intermetallic AgMn₇Pt₁₂ [Im-3, #204] | ML-r2SCAN+U | P(E_F): 1 %